Machine-learning estimates, not calculations

At the surrogate HSE06 level, a complex of a Re substitutional on Hf and H at an interstitial site in hafnon (hafnium(IV) silicate) (remark: shallow levels aren't counted) shows a (4+/3+) thermodynamic transition level above the valence band edge of 1.39 eV.
According to ML-estimated HSE06, a complex of a C substitutional on Al and a La substitutional on Al in 2H-aluminium nitride (remark: shallow levels aren't counted) has a (3−/4−) thermodynamic transition level below the conduction band edge of 0.04 eV.
According to ML-predicted HSE06, a complex of a W substitutional on Al and Cr at an interstitial site in zinc blende aluminium arsenide in F-43m, No. 216 has a binding energy of the complex (W_Al[2+] + Cr_i[+] -> (W_Al-Cr_i)[3+], energy cost of separating the pair) of -0.24 eV.
At the estimated r2SCAN level, vacancy-mediated Re diffusion on the Ti sublattice in rock salt titanium(IV) carbide shows a migration barrier of 5.19 eV.
According to ML-HSE06, Cl on C's site next to S on C's site in 4H-SiC in P63mc (remark: shallow levels aren't counted) has a (3+/+) thermodynamic transition level above the valence band edge of 1.87 eV.
At the estimated HSE06 level, a complex of a Cu substitutional on Zn and a Re substitutional on Zn in wurtzite zinc monoxide shows a binding energy of the complex (Cu_Zn[0] + Re_Zn[3+] -> (Cu_Zn-Re_Zn)[3+], energy cost of separating the pair) of 0.14 eV.
According to surrogate HSE06, interstitial Mn next to interstitial Na in diamond cubic Si in Fd-3m has a binding energy of the complex (Mn_i[0] + Na_i[+] + e⁻ -> (Mn_i-Na_i)[0], energy cost of separating the pair) of 0.35 eV.
According to ML-r2SCAN, vacancy-mediated Nb diffusion on the Pt sublattice in fcc platinum has a migration barrier of 1.47 eV.
According to estimated r2SCAN, diffusion of interstitial Ga in rutile titanium(IV) oxide (q = +1) has a migration barrier of 0.83 eV.
At the ML-estimated HSE06 level, Ge on In's site next to P on In's site in zinc-blende InP in F-43m (remark: shallow levels aren't counted) shows a (3+/2+) thermodynamic transition level above the valence band edge of 0.65 eV.
According to surrogate HSE06, a complex of a P substitutional on O and a Sn substitutional on Hf in monoclinic hafnium dioxide has a binding energy of the complex (neutral defects, energy cost of separating the pair) of 0.69 eV.
According to ML-predicted HSE06, a complex of an In substitutional on Al and a N substitutional on O in sapphire (aluminium oxide) has a binding energy of the complex (neutral defects, energy cost of separating the pair) of 0.15 eV.
According to estimated HSE06, a complex of a Hf substitutional on Si and a Li substitutional on Si in beta-trisilicon tetranitride has a binding energy of the complex (Hf_Si[0] + Li_Si[3−] -> (Hf_Si-Li_Si)[3−], energy cost of separating the pair) of 0.45 eV.
At the ML-predicted HSE06 level, Ge on B's site next to interstitial Li in BN in F-43m shows a binding energy of the complex (Ge_B[−] + Li_i[+] -> (Ge_B-Li_i)[0], energy cost of separating the pair) of 2.56 eV.
According to ML-r2SCAN, diffusion of interstitial vanadium in orthorhombic disilicon dinitride oxide (q = +1) has a migration barrier of 0.55 eV.
According to surrogate HSE06, a complex of a Sr substitutional on La and a Ta substitutional on La in hexagonal lanthanum(III) oxide in P-3m1, No. 164 (remark: shallow levels aren't counted) has a (+/0) thermodynamic transition level above the valence band edge of 4.48 eV.